monoclinic HoBr₂F (space group C2/c); ML-HSE06 (remark: 4f levels left out); estimated band-gap energy 5.2 eV